Output of a DFT surrogate for real and hypothetical materials.

When amorphous Si50Al38P12 oxide is calculated with ML-r2SCAN (remark: a learned potential made the glass), the DC dielectric constant is 4.8.

We ran ML-r2SCAN on Sr3Ca3Ge4O14 in Pm and found that its static dielectric constant κ is 12.

When a $\mathrm{Al_{Ti}}$ center in titanium oxide TiO$_2$ in C2/m, No. 12 is calculated with ML-r²SCAN with HSE06 band edges (remark: further charges may be stable), the (−/0) level relative to the valence band maximum is 1.2 eV.

We ran ML-r2SCAN on the hafnium iron zinc silicide Hf$_4$Fe$_7$ZnSi$_8$ in P$\bar{4}$2m, No. 111 and found that its bulk modulus is 161 GPa.

We ran ML-r2SCAN on the sodium barium yttrium sulfide NaBaYS$_3$ in Pnma, No. 62 and found that its bulk modulus is 49 GPa.

We ran ML-r2SCAN on La$_2$MgIr$_3$Al$_4$ intermetallic in P$\bar{4}$m2, No. 115 and found that its formation enthalpy is -0.8 eV/atom.

We ran ML-r²SCAN+rVV10 on Ni(111) on MoSi2(101) (molybdenum disilicide structure) (remark: this method failed a lab check) and found that its interfacial work of separation is 4.3 J m-2.

We ran ML-r2SCAN on the yttrium iron platinum silicide Y$_2$FePt$_3$Si$_4$ in P$\bar{4}$m2, No. 115 and found that its bulk modulus is 153 GPa.